Re (0001)–single-layer HfSe2 interface by ML-r2SCAN+rVV10 => unrelaxed W_sep 1.2 J/m2
Pt (110)–single-layer BiOCl interface by ML-r2SCAN+rVV10 => unrelaxed W_sep 0.7 J/m2
PtTe–single-layer PdSe2 interface by ML-r2SCAN+rVV10 => unrelaxed W_sep 0.3 J/m2
Tl (0001)–single-layer h-BN interface by ML-r2SCAN+rVV10 => unrelaxed W_sep 0.3 J/m2
Hf (10-10)–single-layer ZrS2 interface by ML-r2SCAN+rVV10 => unrelaxed W_sep 3.3 J/m2
ZrSiSe–single-layer BiOCl interface by ML-r2SCAN+rVV10 => unrelaxed W_sep 0.2 J/m2
Pb (111)–single-layer α-In2Se3 (tetrahedral In down) interface by ML-r2SCAN+rVV10 => unrelaxed W_sep 0.3 J/m2
Cu (111)–single-layer TiS3 interface by ML-r2SCAN+rVV10 => unrelaxed W_sep 1.3 J/m2
VSe2–single-layer ZrS2 interface by ML-r2SCAN+rVV10 => unrelaxed W_sep 0.3 J/m2
TaSe2–single-layer Sb2Te3 interface by ML-r2SCAN+rVV10 => unrelaxed W_sep 0.3 J/m2
Mg (0001)–single-layer MoS2 interface by ML-r2SCAN+rVV10 => unrelaxed W_sep 0.6 J/m2
Re (10-10)–single-layer InSe interface by ML-r2SCAN+rVV10 => unrelaxed W_sep 4.0 J/m2